All results below come from a machine-learned surrogate that estimates what the named method would give; none is a calculation or measurement. Some random noise has been added.

For Mg(0001) on W-ended WC(0001) (tungsten carbide structure) with F at 0.57 monolayer coverage between them (remark: not checked against measurements), we find the estimated r2SCAN work of separation (relaxed, with the impurity staying on whichever surface gives the lower energy) to be about 2.2 J/m².
What does estimated HSE06 give for the neutral-state binding energy of a complex of the H-on-O substitution and Bi occupying one Sc site at nearest-neighbour separation in bixbyite Sc2O3? 3.6 eV.
Evaluating the best-site segregation energy (interface minus semiconductor interior) for an interstitial Co atom at an interface site in the amorphous Y2O3/Si(001) stack (remark: an idealized interface; a learned potential made the glass) with estimated r2SCAN gives -0.1 eV.
According to estimated r2SCAN+rVV10, the relaxed separation work (lower of the values for leaving the impurity on the film or on the substrate) for Al3Sc(111) deposited over Cr impurities at 4.5e14 cm⁻² on B-ended HfB2(0001) (aluminium diboride structure) (remark: this method has passed no lab check, and failed one on pairs that react) equals about 3.5 J/m².
Within the estimated r2SCAN approximation, the work of separation (relaxed, with the impurity staying on whichever surface gives the lower energy) for the Cu(111)/Co2Si-type Ni2Si(210) interface after the addition of an amount of Cl equivalent to 0.55 ML (remark: not checked against measurements) takes the value about 0.59 J/m².
When Al substituting for Si at the SiGe(110) face beneath a layer of Pb (remark: an idealized interface) is treated with estimated r2SCAN, the interfacial segregation energy (energy at the preferred interface site, taking the semiconductor interior as zero) is about -0.7 eV.
Estimated r2SCAN | an interface between YSe and Si(001) containing P substituting for Si (remark: an idealized interface) | interface segregation energy (lowest-energy interface site minus semiconductor bulk site) | -0.93 eV
What does estimated HSE06 give for the neutral-state binding energy of Si on the Al sublattice paired with an extra Ag atom between lattice sites at nearest-neighbour distance in AlN (P63mc)? about 1.0 eV.
With estimated r2SCAN, the solute segregation energy (energy with the dopant at its preferred interface site less that with it in the semiconductor) for substitutional In placed at the Re-on-Ge(001) interface (remark: an idealized interface) is about -1.0 eV.
For an extra Ni atom between lattice sites in the first coordination shell of S at a site normally held by Ge in germanium, the pair binding strength (energy by which the neutral pair lies below its separate neutral constituents) at the estimated HSE06 level of theory is 1.2 eV.
The estimated r2SCAN value of the interface segregation energy for a single O interstitial at the interface that Si(001) forms with NbAl3 (remark: an idealized interface) is -0.2 eV.
For Se substituting for Si at the interface of Si(110) with an overlayer of ScIr (remark: an idealized interface), estimated r2SCAN gives the bulk-to-interface segregation energy as -2.4 eV.
Next is a single Na atom replacing Si immediately neighbouring substitutional Nb on the Ge site in SiGe, ordered as zinc blende (the real alloy is random), where estimated HSE06 puts the binding energy (drop in energy from two distant neutral defects to one neutral pair) at about 2.6 eV.
